rhombohedral PaRbSb2 (R-3m) by ML-r2SCAN (remark: without LO-TO splitting) => top zone-centre optical mode 157 cm^-1
FeNi3 (111)/Te (10-10) interface by ML-r2SCAN+rVV10 (remark: this method failed a lab check) => interface separation energy 1.97 J/m2
Tl2PtAs4Se8 (P-1), (001) surface by ML-r2SCAN+rVV10 => E_surf 0.22 J/m2
Fe (110)/anti-CdI2-structured Nb2C (01−12) by ML-r2SCAN+rVV10 (remark: this method failed a lab check) => work of interfacial separation per unit area 3.77 J/m2
tetragonal HgK2O2 (I4/mmm) by ML-GW (G0W0 from r2SCAN) => estimated Eg 4.47 eV
Al (111)/Sc2O3 (110) contact by ML-r2SCAN+rVV10 with HSE06 band edges (remark: this method failed a lab check) => Schottky barrier height for electrons 1.25 eV
FrClF (I4/mmm), (101) surface by ML-r2SCAN+rVV10 => E_surf 0.26 J/m2
monoclinic AlBe2Ge2N5 (P21) by ML-r2SCAN => estimated Eg 4.22 eV
orthorhombic IrBeSbTe2 (Pca21) by ML-r2SCAN+rVV10 => hole effective mass mh* 0.38 m₀
Sr9Cu2Zn4O14 (C2/m), interstitial Al, in the growth that favours it most by ML-r2SCAN with HSE06 band edges (remark: further charges may be stable) => formation energy ΔEf with the Fermi level at the center of the bandgap 4.35 eV
tetragonal HfSr2N3 (P-42m), (100) face by ML-r2SCAN => E_vac − EF 2.84 eV
Cd (0001)/HfO2 (210) (polar orthorhombic hafnia type) by ML-r2SCAN+rVV10 with HSE06 band edges => Schottky barrier height for electrons 2.34 eV
Pm-3m NdCd(100) on Fm-3m Rb2SiF6(111) by ML-r2SCAN+rVV10 with HSE06 band edges (remark: this method failed a lab check; 4f levels left out) => Schottky barrier height for electrons 1.51 eV
gallium-silicon-selenium-sulfur glass (17 at.% Ga, 40 at.% Si, 28 at.% Se and 15 at.% S) by ML-r2SCAN with HSE06's shift (remark: a learned potential made the glass; this method failed a lab check) => estimated Tauc bandgap Eg 1.56 eV
Te18.4Ta13.6La2.8O45.6N19.6 glass by an ML model of a learned potential => specific mass 5.88 g/cm³
β-Al0.25In0.25Ga1.5O3/β-Al1.5Ga0.5O3 heterojunction on a (010) β-Al1.25Ga0.75O3 substrate by an ML model of a dielectric-dependent hybrid + spin-orbit coupling (remark: this method failed a lab check) => valence band lineup (β-Al0.25In0.25Ga1.5O3 measured from β-Al1.5Ga0.5O3) 0.22 eV
monoclinic U4Ba3O12 (C2/m) by ML-r2SCAN+U => hole effective mass mh* 17.3 m₀
Al2O3 (Pbcn), Ni on Al's site by ML-r2SCAN with HSE06 band edges (remark: further charges may be stable) => acceptor ionization energy (0/−1) 2.60 eV
amorphous SiO2/HfO2 stack with an oxide layer whose cations are 75% gallium and 25% neodymium by ML-r2SCAN (remark: a learned potential made the glass; this method failed a lab check; the HfO2 is largely crystalline) => change in threshold voltage -0.122 V
amorphous As42Sb10Sn7Te41 by ML-r2SCAN+rVV10 (remark: a learned potential made the glass) => Young's modulus 23.4 GPa
In0.25Ga0.75Sb/In0.1875Al0.8125As0.4375Sb0.5625 heterojunction on a (110) In0.75Ga0.25As substrate by ML-HSE06 + spin-orbit coupling (remark: this method failed a lab check) => conduction band lineup (In0.1875Al0.8125As0.4375Sb0.5625 measured from In0.25Ga0.75Sb) 0.32 eV
orthorhombic ScMn2O4 (Imma) by ML-HSE06 => electronic contribution to the dielectric constant 4.50
MgMnHf4O10 (P4/ncc) by ML-r2SCAN+U => electron effective mass m* 1.25 m₀
Ca2AsI (10-14)/Ge (110) interface by ML-r2SCAN+rVV10 (remark: this method failed a lab check) => interface separation energy 0.84 J/m2
rhombohedral WPd14MoSe32 (R-3) by ML-HSE06 => estimated Eg 0.00 eV
tetragonal UCa2Rb2S6 (P4mm) by ML-r2SCAN+rVV10 => hole effective mass mh* 1.74 m₀
Sc2InNi2 (P4/mbm) by ML-r2SCAN => plasma energy ħω_p 3.88 eV
Si0.53125Ge0.46875/Si0.78125Ge0.21875 heterojunction on a (001) Si substrate by ML-HSE06 + spin-orbit coupling (remark: this method failed a lab check) => valence band lineup (Si0.53125Ge0.46875 measured from Si0.78125Ge0.21875) 0.26 eV
amorphous Al43Y30Lu27 oxynitride with 8% N by ML-r2SCAN+rVV10 (remark: a learned potential made the glass) => E_form -3.38 eV per atom
Mg11Cd8Bi14 (C2/m), (001) surface by ML-r2SCAN => E_surf 0.29 J/m2
K2NaYBr6 (P21/c) by ML-r2SCAN+rVV10 => electron effective mass m* 6.5 m₀
MnTe (R3m) by ML-r2SCAN+rVV10 (remark: without LO-TO splitting) => top zone-centre optical mode 185 cm^-1